Read every value below as a machine-learned estimate of what the stated method would give, not as a calculation or measurement. Some random noise has been added.

In the ML-r2SCAN+rVV10 description of Sb(0001) on MgTiO3(10-14) (ilmenite structure) with 5.3 atoms/nm² of B where the two meet (remark: this method failed a lab check: a work of adhesion's change between two substrates), the interfacial work of separation is 0.40 J/m².
Here the neutral binding energy (referenced to the two isolated neutral defects, positive if pairing is favoured) for a single Cd atom replacing Sc as a nearest neighbour of a single Br atom replacing O in Sc2O3 (Ia-3) is given by ML-HSE06 as about 5.3 eV.
The ML-HSE06 value of the interstitial trapping energy (energy before capture minus energy after, neutral charge states throughout) for Co at an interstitial site bound to a vacant site bordered by three S in substitutional positions in Si (Fd-3m) is about 1.2 eV.
At the ML-r2SCAN level, the dopant segregation energy for one vanadium atom in an interstitial position at the Nb5Si3/Ge(001) interface (remark: an idealized interface) is -3.9 eV.
The impurity-modified work of separation for the Al(111)/molybdenum disilicide-type MoSi2(001) junction incorporating B at 2/3 monolayer coverage (remark: this method has passed no lab check, and failed one on pairs that react), according to ML-r2SCAN+rVV10, is 2.7 J/m².
The entry for substitutional C on the Si site placed at the YSi-on-SiGe(110) interface (remark: an idealized interface) records the ML-r2SCAN interfacial segregation energy as 0.18 eV.
For reference, the ML-HSE06 binding energy for the C_i defect and an extra Sc atom between lattice sites side by side in SiGe (remark: all defects neutral) is about 2.1 eV.
Entry for the RuAl(110)/α-MoB-type WB(112) boundary decorated with N at 7.8 atoms per nm² (remark: not checked against measurements): ML-r2SCAN relaxed film-substrate work of separation = 2.20 J/m2.
In the ML-HSE06 description of an interstitial Ta atom held at the vacancy-dopant cluster Be2V in Ge, the trap binding energy (last interstitial only, all species neutral, positive if trapped) is about 3.2 eV.
The ML-r2SCAN data give the separation energy per unit area (after relaxation, impurity kept on the side that minimizes the energy) for a layer of Pt(001) on a substrate of In2O3(0001) (corundum structure) with 3.2e14 H atoms per square centimetre sandwiched between them (remark: not checked against measurements) as 1.1 J/m².
The ML-r2SCAN separation energy per unit area (after relaxation, impurity kept on the side that minimizes the energy) for the Ni(001)/TiO2-ended BaTiO3(001) (cubic perovskite structure) junction incorporating P at an areal density of 7.6 nm^-2 (remark: not checked against measurements) is 0.89 J/m².
